At the ML-DD-RSH-CAM with spin-orbit coupling level, Li2Cu7 (P-43m) shows a predicted energy band gap of 0.73 eV.

At the ML-r2SCAN with HSE06's shift level, non-crystalline 43.8TiO2·21.1Ta2O5·18B2O3·17.2Al2O3 (remark: a learned potential made the glass; this method failed a lab check) shows a predicted Tauc gap energy E_T of 4.38 eV.

At the ML-r2SCAN meta-GGA level, Mo3V on a-HfO2 (remark: a learned potential made the glass) shows an unrelaxed work of adhesion of 2.82 J m-2.

At the ML-r2SCAN meta-GGA level, Mo in dilute solid solution in Pt (platinum) shows a solution energy relative to the elemental solute of -1.81 eV.

According to ML-r2SCAN meta-GGA, non-crystalline 46.5In2O3·28.9Ga2O3·24.6ZnO (remark: a learned potential made the glass) has a zero-frequency dielectric constant of 14.4.

According to ML-r2SCAN with HSE06's shift, non-crystalline 82HfO2·10ZrO2·8SiO2 (remark: a learned potential made the glass; this method failed a lab check) has a predicted Tauc gap energy E_T of 5.45 eV.

According to ML-HSE06 hybrid DFT, In2MgV2O8·2H2O (#2) has a predicted energy band gap of 3.30 eV.

According to ML-r2SCAN meta-GGA, a (10-11)-oriented surface of ThGa2 (#191) has an E_surf of 1.24 J m-2.

At the ML-r2SCAN meta-GGA level, CaBeB2O5 (#14) (remark: without LO-TO splitting) shows a highest-frequency Γ mode without LO–TO splitting of 1442 cm^-1.

According to ML-r2SCAN+rVV10, Bi2ScS4Cl (C2/m) has a hole effective mass m_h* of 0.80 m₀.

According to ML-r2SCAN+U on a learned potential's paths, F interstitial migration in FeSeF7 (#36) (ion charge: 1, path: the easiest) has a barrier height for migration of 0.37 eV.

According to ML-r2SCAN+rVV10, AcI3 (actinium triiodide) (#194) (remark: without LO-TO splitting) has a highest-frequency Γ mode without LO–TO splitting of 125 cm^-1.

According to ML-r2SCAN meta-GGA, HfCuAu (#107) has a bulk modulus B_0 of 161 GPa.

At the ML-r2SCAN with HSE06's shift level, amorphous As36Sb32Si6Se26 (remark: a learned potential made the glass; this method failed a lab check) shows a predicted Tauc gap energy E_T of 0.65 eV.

According to ML-r2SCAN meta-GGA, Sc2Cu17 (R-3m) has a bulk modulus B_0 of 140 GPa.

According to ML-r2SCAN+U, a (1 1 0)-oriented surface of SrCaFeF7 (#14) has an E_surf of 0.52 J m-2.

According to ML-r2SCAN meta-GGA, Zn2Ni3SnO8 (#12) has a predicted energy band gap of 0.00 eV.

At the ML-r2SCAN+rVV10 level, a (2 0 1)-oriented surface of K2HfCl6 (potassium hexachlorohafnate(IV)) (#14) (from the bulk band edges) shows an IP of 7.68 eV.

At the ML-r2SCAN meta-GGA level, BaRu on a-SiO2 (remark: a learned potential made the glass; this method failed a lab check) shows a Φ_m,eff of 2.82 eV.

According to ML-DFT (PBEsol), a (0 0 1)-oriented surface of Mn4CaC5 (#71) has an E_surf of 1.47 J m-2.

According to ML-r2SCAN+rVV10, an orthorhombic SrBi2Ta2O9(100)/tetragonal Ba2OTe(001) stack (remark: this method failed a lab check) has a work of separation of 0.73 J m-2.

According to ML-r2SCAN meta-GGA, Ca2La2As2Se5O4 (P21/c) has a high-frequency relative permittivity of 6.32.

According to ML-r2SCAN+rVV10 with HSE06 band edges, Fm-3m Ag(111) on I4/mmm CsAuCl3(001) (remark: this method failed a lab check) has an n-type SBH of 0.06 eV.

At the ML-DFT (PBEsol) level, a (11-20)-oriented surface of Ti12W16C19 (#156) shows a WF of 4.29 eV.

According to ML-HSE06 hybrid DFT, Cu2ZnThSeS3 (#1) has a predicted energy band gap of 2.25 eV.

According to ML-r2SCAN+D3, non-crystalline Ge18As12Sb6Se27S37 (remark: a learned potential made the glass) has a predicted band gap excluding tail states of 2.03 eV.

According to ML-r2SCAN meta-GGA, Y6PtSe3Rh2 (C2/m) has a ΔE_f of -1.51 eV atom⁻¹.

At the ML-r2SCAN meta-GGA level, Ga3O2F5 (Pnma) (at 300 K) shows a monoisotopic lattice thermal conductivity of 4.6 W m⁻¹ K⁻¹.

At the ML-r2SCAN meta-GGA level, Sr2Sc3AsP3 (#139) shows a predicted energy band gap of 0.00 eV.

At the ML-r2SCAN meta-GGA level, Y4Hf2MgCdS12 (R3) (remark: without LO-TO splitting) shows a highest-frequency Γ mode without LO–TO splitting of 349 cm^-1.

At the ML-r2SCAN meta-GGA level, K4RbLiTa2O8 (#82) shows a G of 12.3 GPa.

At the ML-r2SCAN+rVV10 with HSE06 band edges level, the ZnF2(110) (rutile structure)/V(110) interface shows an n-type SBH of 1.34 eV.